Rough figures, taken from calculations and perturbed at random.

The table lists the approximate r2SCAN meta-GGA energy of vacancy formation for Au migration by the vacancy mechanism in Cu (Fm-3m, fcc, on Cu's site, paired with a vacancy of Cu) as about 1.19 eV.
For diffusion of Ti-site Ta via Ti vacancies in Ti (P6_3/mmc, hcp), approximate r2SCAN meta-GGA gives the binding energy of the solute-vacancy pair (positive when bound) as 0.07 eV.
Using approximate r2SCAN meta-GGA, we find that the upper limit on E_mig for (2 0 -1) in-plane diffusion for migration of the Pt interstitial in Ga2O3 (C2/m, β-phase, doubly positive) is 2.4 eV.
Approximate r2SCAN meta-GGA | Sr dissolved in Al at 500 K | segregation energy at the most favourable site | about -2.38 eV
The approximate r2SCAN meta-GGA prediction for the segregation energy from bulk GaN of B replacing Al or Ga at the interface of AlN grown on GaN(0001) (impurity sheet density 0.71×10¹⁴ cm⁻²) is about 0.0 eV.
Approximate r2SCAN meta-GGA predicts the binding energy of the solute-vacancy pair (positive when bound) for diffusion of Ni-site Au via Ni vacancies in Ni to be about 0.3 eV.
Result for Cd on Ga's site next to Cd on Ga's site in wurtzite GaN (P63mc), approximate HSE06 hybrid DFT level, trap depth E_c − E_t (2-/1-): about 1.91 eV.
Going by approximate r²SCAN (VASP, relaxed), the change in electron Schottky barrier height for sample 22 of the contact of amorphous Ti0.50Si0.50 on silicon with Si replaced by B at plane 3, site 1 (4 Si neighbours) should be 0.7 eV.
Question: For the (N_S–Re_W) defect complex in 2H-WS2 (P6_3/mmc) (remark: the donor level of Re_W is probably too deep), what is the pair binding energy for Fermi level at the valence band maximum (energy cost of separating the pair) in approximate HSE06 hybrid DFT? Answer: 0.83 eV.
The approximate HSE06+SOC value of the valence band offset E_v(first layer) − E_v(second layer) for the GaAsSb (Sb content 93.75%)–AlGaSb (Al content 31.25%) heterointerface, pseudomorphic on GaSb(110) is 0.2 eV.
For Au migration by the interstitial mechanism in ZrO2 (P21/c, monoclinic, charge +3), the upper bound for the barrier height of long-range 3-D migration expected from approximate r2SCAN meta-GGA is 3.5 eV.
For a C_La center in hexagonal La2O3 (P-3m1) (remark: C_La can rearrange into a lower defect), we find the approximate HSE06 hybrid DFT metastable trap level E_t − E_v (0/1+) to be about 4.14 eV.
